Estimates for ideal, clean interfaces

Crystal, Method, Remark, Work of separation [J/m²]
P63/mmc V2AlC(0001) on I-42d AgGaTe2(101), estimated r2SCAN+rVV10, this method failed a lab check: work of separation, 2.7
HfO2(100) (Pca21) with a CaAl4O7(110) (C2/c) overlayer, estimated r2SCAN+rVV10, -, 2.4
Mo2C(010) (Pbcn) with an Ir(100) (Fm-3m) overlayer, estimated r2SCAN+rVV10, -, 5.6
TaTe4(100) (P4/mcc) with a LuPd(100) (Pm-3m) overlayer, estimated r2SCAN+rVV10, -, 2.2
Pnma LaLuO3(001) on Pnma SrSnO3(001), estimated r2SCAN+rVV10, -, 2.9
CuCrO2(1-102) (R-3m) with a TmIn3(110) (Pm-3m) overlayer, estimated r2SCAN+rVV10, this method failed a lab check: work of separation, 1.4
Y(0001)/Zr-ended ZrB2(0001) interface, estimated r2SCAN+rVV10, "this method has passed no lab check, and failed one on pairs that react", 2.9
P42/mnm MnF2(100) on Fm-3m Ba2MgWO6(110), estimated r2SCAN+rVV10, -, 1.1
Im-3m Cs(110) on P6/mmm LaCu2(0001), estimated r2SCAN+rVV10, -, 0.9
R-3 Mo3Te4(01-12) on I4/mmm La2O2Te(101), estimated r2SCAN+rVV10, this method failed a lab check: work of separation, 0.5
SrF2(110) (Fm-3m) with a Ca4As2O(101) (I4/mmm) overlayer, estimated r2SCAN+rVV10, -, 0.7
Hf(0001)/Sn-ended Ti2SnC(0001) interface, estimated r2SCAN+rVV10, "this method has passed no lab check, and failed one on pairs that react", 3.4
P63/mmc VP(10-10) on Pnma LaYO3(100), estimated r2SCAN+rVV10, this method failed a lab check: work of separation, 0.9
BaTe2(112) (I4/mcm) with a Ni2In3(01-11) (P-3m1) overlayer, estimated r2SCAN+rVV10, this method failed a lab check: work of separation, 0.9
Rh(111)/Co-ended CoSi(111) interface, estimated r2SCAN+rVV10, "this method has passed no lab check, and failed one on pairs that react", 4.2
Sc3InN(100) (Pm-3m) with a Nb2C(100) (Pnma) overlayer, estimated r2SCAN+rVV10, -, 3.4
GeSe(001) (Pnma) with a Pt3Si(10-1) (C2/m) overlayer, estimated r2SCAN+rVV10, this method failed a lab check: work of separation, 1.2
Fd-3m TiW(110) [bcc (110)] on P63/mcm Zr5Ge3(10-10), estimated r2SCAN+rVV10, -, 4.4
Cr(111) (Im-3m) with a NbAu2(10-11) (P6/mmm) overlayer, estimated r2SCAN+rVV10, -, 3.7
NbAs2(001) (C2/m) with a CrO2(101) (P42/mnm) overlayer, estimated r2SCAN+rVV10, -, 2.7
Ni2B(110) (I4/mcm) with a Pt(100) (Fm-3m) overlayer, estimated r2SCAN+rVV10, -, 4.4
Fd-3m Bi2Ir2O7(111) on Cmcm HfGe2(010), estimated r2SCAN+rVV10, -, 3.4
P63/mmc ScTe(10-11) on Fm-3m Rh(100), estimated r2SCAN+rVV10, -, 3.9
Ta(110) on PdCoO2(01−12) (delafossite structure), estimated r2SCAN+rVV10, "this method has passed no lab check, and failed one on pairs that react", 3.9
ScPt3(100) (Pm-3m) with a Ta2Ni(101) (I4/mcm) overlayer, estimated r2SCAN+rVV10, -, 5.1
CaTiO3(100) (Pnma) with a Cu2SnTe3(010) (Imm2) overlayer, estimated r2SCAN+rVV10, this method failed a lab check: work of separation, 0.4
GaN(111)A (F-43m) with a Lu(0001) (P63/mmc) overlayer, estimated r2SCAN+rVV10, this method failed a lab check: work of separation, 4.5
Cu2ZnSiS4(110) (Pmn21) with a CaGa2As2(10-14) (R-3m) overlayer, estimated r2SCAN+rVV10, -, 0.5
Pa-3 PdAs2(100) on Fm-3m ThGe(100), estimated r2SCAN+rVV10, -, 2
CdSe(10-10) (P63mc) with a RbN3(100) (I4/mcm) overlayer, estimated r2SCAN+rVV10, -, 0.3
I-42d AgAlSe2(101) on Pca21 PtGeSe(010), estimated r2SCAN+rVV10, -, 0.6
ThN(100) (Fm-3m) with a SrPd2(111) (Fd-3m) overlayer, estimated r2SCAN+rVV10, -, 1.6